These calculated values have been blurred a little, so none is exact

Crystal; Symmetry; Case; Method; Remark; Result
AlN (aluminium nitride); -; (Ca_Al–Hf_Al) defect complex; approximate HSE06; -; transition level below conduction band (+1/0) 4.86 eV
HfZrO4 (hafnium zirconate); Pc, no. 7; (La_Zr–H_i) defect complex, modeled as an ordered alloy; approximate HSE06; -; binding energy (positive if they attract) (La_Zr(-1) + H_i(-1) → La_Zr–H_i(-2)) 0.51 eV
monoclinic hafnium dioxide; P21/c, no. 14; (Sn_Hf–Sn_Hf) defect complex; approximate HSE06; -; binding energy (positive if they attract) (between neutral defects) -0.87 eV
3C-carborundum; -; (B_Si–V_Si) defect complex; approximate HSE06; "B_Si–v_Si(+1) can rearrange into a lower defect; B_Si–v_Si(0) can rearrange into a lower defect; B_Si–v_Si can rearrange into a lower defect; at or just beyond a band edge in HSE06"; transition level above valence band (+1/0) -0.18 eV